Estimates for ideal, clean interfaces

Formula & Method & Remark & Result \\
\hline
orthorhombic YGe$_3$(001)/cubic Mo$_3$Ge(111) interface & ML-estimated r²SCAN+rVV10 & - & work per unit area to separate the interface into two free surfaces 3.49 J/m2 \\
Al(111) on YPO4(100) (zircon structure) & ML-estimated r²SCAN+rVV10 & this method failed a lab check: a work of adhesion's change between two substrates & reversible work per unit area to separate the interface into two free surfaces 0.6 J/m2 \\
Pm-3m YPt3(111) on P-4m2 AlInP2(100) [zincblende (110)] & ML-estimated r²SCAN+rVV10 & this method failed a lab check: work of separation & work per unit area to separate the interface into two free surfaces 2.21 J/m2 \\
trigonal Zr$_5$Te$_6$(10$\bar{1}$0)/cubic Ta(110) interface & ML-estimated r²SCAN+rVV10 & - & work per unit area to separate the interface into two free surfaces 2.74 J/m2 \\